Estimates, from a fitted model

Columns: ML-estimated characteristic Debye temperature [K]; ML-estimated volume per atom [Å³]
NdHfAg2Hg2: 190, 21.5
Li0.88Nb3O0.4N3.6 (No. 193): 480, 10.62
Yb0.5Ca0.5Pd2Al3: 340, 17.32
Pnma YAgO2: 300, 16.33
LaOBS2: 290, 18.96
Cs3Ho5Cu2S10: 250, 24.9
K4NdNi3O8: 350, 14.58
BaGa2Ir2: 220, 20.6
YIn2Ru2: 250, 19.77
P63/mmc Nb2Ge0.6As0.4C: 480, 14.02
ZrBi2: 210, 26.2
Ce2Ni3Ge5: 320, 17.38
MnGeMo2C2: 480, 11.83
KMgZnAsO5: 420, 13.53
Ca3TeO6: 520, 12.93
SrZr2: 210, 30.8